Estimated by a model fitted to DFT

Task: estimate the estimated HSE06 result for the Mg_W-Sc_W pair in 2H-WSe2 [P63/mmc].
Answer: binding energy for all-neutral constituents 1.16 eV

Q: What does ML-estimated HSE06 give for a complex of boron on the hafnium site and a tin atom occupying a hafnium site in monoclinic HfO2 (remark: shallow levels aren't counted)?
A: The +2/+1 transition level relative to the CBM (downward) is 5.33 eV.

Task: estimate the ML-r2SCAN result for Ba on Si moving with a neighbouring V_Si, q = +2 in SiC (3C).
Answer: energy barrier for diffusion (excluding formation) 5.29 eV

Q: What does estimated HSE06 give for an extra F atom between lattice sites immediately neighbouring a single Mn interstitial in bixbyite Y2O3 (remark: shallow levels aren't counted)?
A: The depth of the +2/+1 level below the CBM is 3.72 eV.